None of the values below was calculated or measured; each is a machine-learned estimate of what the named method would yield. Some random noise has been added.

If you need the separation energy per unit area (after relaxation, impurity kept on the side that minimizes the energy) for CuAu(101) bonded to YB6(111) with a sheet density of 4.3e14 hydrogen atoms per cm² in between (remark: this method has passed no lab check, and failed one on pairs that react), surrogate r2SCAN+rVV10 gives 1.7 J m-2.
Using surrogate r2SCAN, we find that the dopant segregation energy (positive if the dopant prefers the semiconductor interior to every interface site) for an interface between Sn (white tin) and Ge(100) containing antimony substituting for Ge (remark: an idealized interface) is about -0.87 eV.
For reference, the surrogate r2SCAN+rVV10 relaxed separation work for the Pt3Sn(111)/TiC(001) interface after the addition of 1.3e15 nitrogen atoms per square centimetre (remark: this method has passed no lab check, and failed one on pairs that react) is 0.5 J m-2.
With the surrogate HSE06 functional, the association energy (positive if bound) for neutral defects for a Ta–Li defect pair (Taᵢ–Li_Si) in diamond cubic silicon works out to 2.88 eV.
The surrogate HSE06 result for the binding energy of the added interstitial of the Pt_i defect attached to the Mg2V complex in diamond cubic elemental silicon (Fd-3m, cubic) (remark: all defects neutral) is about 2.49 eV.
Estimated work of separation (relaxed separated slabs minus the joined interface, per unit area, with the impurity on its preferred side) for the Au(111)/OsO2(110) stack with 2.1 atoms of carbon per square nanometre between the layers (remark: not checked against measurements) (surrogate r2SCAN): 0.5 J m-2.
The surrogate HSE06 prediction for the capture energy (drop in energy on adding one neutral interstitial to the neutral cluster) of interstitial scandium trapped by a single SnV defect in Si-I is 2.75 eV.
The binding energy (positive if they attract) (between neutral defects) for Ru on Ge's site next to interstitial Co in diamond-cubic Ge (Fd-3m), according to surrogate HSE06, is about 1.02 eV.
Surrogate r2SCAN+rVV10 predicts the work of separation for the TiN(001)/Ni2B(101) boundary decorated with 7.5e14 manganese atoms per square centimetre (remark: this method has passed no lab check, and failed one on pairs that react) to be 3.55 J m-2.
